Within ML-r2SCAN+rVV10, orthorhombic Ba2LaInTe5 (100) (No. 36) (from the bulk band edges) is found to have an E_vac − E_VBM of 4.8 eV.
Within ML-r²SCAN, orthorhombic Li2CuF6 (010) (No. 58) (from the bulk band edges) is found to have an E_vac − E_VBM of 9.1 eV.
monoclinic Ba2Sr(BO3)2 (100) (No. 12) (from the bulk band edges) was studied in ML-r²SCAN, where its E_vac − E_VBM equals 4.9 eV.
Within ML-HSE06, orthorhombic CaCl2 (011) (No. 62) (from the bulk band edges) is found to have an E_vac − E_VBM of 8.8 eV.
The (0001) surface of Mg2SeO (R-3m) (from the bulk band edges) was studied in ML-HSE06, where its E_vac − E_VBM equals 6.5 eV.
monoclinic Ca3P2O8 (100) (No. 15) (from the bulk band edges) was studied in ML-r²SCAN, where its E_vac − E_VBM equals 6.5 eV.
Within ML-HSE06, triclinic Ca6TeMoO10 (100) (No. 1) (from the bulk band edges) is found to have an E_vac − E_VBM of 3.3 eV.
monoclinic Lu2MgTiO6 (30-2) (No. 14) (from the bulk band edges) was studied in ML-r²SCAN, where its E_vac − E_VBM equals 6.9 eV.
Within ML-HSE06, orthorhombic NaLaZr2O6 (100) (No. 44) (from the bulk band edges) is found to have an E_vac − E_VBM of 6.4 eV.
Within ML-r2SCAN+rVV10, monoclinic Ba3Se2Si4 (10-1) (No. 14) (from the bulk band edges) is found to have an E_vac − E_VBM of 3.4 eV.
Within ML-r²SCAN, orthorhombic Ca5Se4S (010) (No. 71) (from the bulk band edges) is found to have an E_vac − E_VBM of 4.9 eV.
Within ML-r²SCAN, lithium niobate-type MgGeO3 (11-20) (from the bulk band edges) is found to have an E_vac − E_VBM of 8.5 eV.
The (001) surface of SrCaB2O5 (P21/c) (from the bulk band edges) was studied in ML-HSE06, where its E_vac − E_VBM equals 6.7 eV.
orthorhombic Bi2NiO3F2 (010) (No. 66) (from the bulk band edges) was studied in ML-HSE06, where its E_vac − E_VBM equals 6.9 eV.
monoclinic IrSbP (10-2) (No. 14) (from the bulk band edges) was studied in ML-HSE06, where its E_vac − E_VBM equals 5.1 eV.
orthorhombic AlNS2Cl4 (010) (No. 62) (from the bulk band edges) was studied in ML-r2SCAN+rVV10, where its E_vac − E_VBM equals 7.2 eV.
Within ML-HSE06, the (10-1) surface of Mg2Cr2S5 (P2/m) (from the bulk band edges) is found to have an E_vac − E_VBM of 5.9 eV.
Within ML-HSE06, cubic AlF3 (110) (from the bulk band edges) is found to have an E_vac − E_VBM of 12.1 eV.
The (0001) surface of Ba3ZnTa2O9 (P-3m1) (from the bulk band edges) was studied in ML-r²SCAN, where its E_vac − E_VBM equals 4.6 eV.
Within ML-r2SCAN+rVV10, triclinic RaOs2F12 (1-10) (No. 2) (from the bulk band edges) is found to have an E_vac − E_VBM of 8.4 eV.
orthorhombic CuOCl (010) (No. 29) (from the bulk band edges) was studied in ML-r2SCAN+rVV10, where its E_vac − E_VBM equals 7.5 eV.
monoclinic Ba2PbGeO5 (10-3) (No. 4) (from the bulk band edges) was studied in ML-HSE06, where its E_vac − E_VBM equals 5.5 eV.
orthorhombic Ca2TiO4 (100) (No. 61) (from the bulk band edges) was studied in ML-r²SCAN, where its E_vac − E_VBM equals 6.0 eV.
Within ML-HSE06, orthorhombic MgIn2O4 (010) (No. 63) (from the bulk band edges) is found to have an E_vac − E_VBM of 8.0 eV.
Within ML-r²SCAN, the (10-11) surface of Ca3LaIrO6 (R-3c) (from the bulk band edges) is found to have an E_vac − E_VBM of 3.4 eV.
Within ML-HSE06, tetragonal Li2TeS4 (301) (No. 87) (from the bulk band edges) is found to have an E_vac − E_VBM of 6.0 eV.
monoclinic La5O2NSe4 (201) (No. 12) (from the bulk band edges) was studied in ML-HSE06, where its E_vac − E_VBM equals 5.2 eV.
orthorhombic Ag8SnSe6 (110) (from the bulk band edges) was studied in ML-HSE06, where its E_vac − E_VBM equals 5.9 eV.
rhombohedral TmOBr (01-18) (No. 166) (from the bulk band edges) was studied in ML-HSE06 (remark: 4f levels left out), where its E_vac − E_VBM equals 7.2 eV.
Within ML-r²SCAN, orthorhombic KYHfS4 (011) (No. 51) (from the bulk band edges) is found to have an E_vac − E_VBM of 5.3 eV.
Within ML-HSE06, trigonal NaLi2CeSb2 (01-13) (No. 164) (from the bulk band edges) is found to have an E_vac − E_VBM of 3.6 eV.
tetragonal Zn5SeS4 (100) (No. 82) (from the bulk band edges) was studied in ML-r2SCAN+rVV10, where its E_vac − E_VBM equals 6.3 eV.